Predictions of a model fitted to DFT (not simulated directly):

orthorhombic TaSb3Pd4Se4 (Pmn21, #31)
functional: ML-r2SCAN+rVV10
free-carrier plasma frequency: 2.60 eV

tetragonal FeCu3 (P4/mmm, #123)
functional: ML-r²SCAN
free-carrier plasma frequency: 5.83 eV

orthorhombic La2Cu3Sn6 (Cmcm, #63)
functional: ML-r²SCAN
free-carrier plasma frequency: 3.01 eV

tetragonal ThAu2Ge2 (P4/nmm, #129)
functional: ML-r²SCAN
free-carrier plasma frequency: 3.50 eV

LaCa2Ir (P4mm)
functional: ML-r²SCAN
free-carrier plasma frequency: 2.43 eV

tetragonal SrCa3La8Mg36 (P4/mmm, #123)
functional: ML-r²SCAN
free-carrier plasma frequency: 2.62 eV

Zr2CuSi4 (Cmcm)
functional: ML-r²SCAN
free-carrier plasma frequency: 3.21 eV

cubic Laves phase dysprosium dialuminide
functional: ML-r²SCAN
free-carrier plasma frequency: 3.69 eV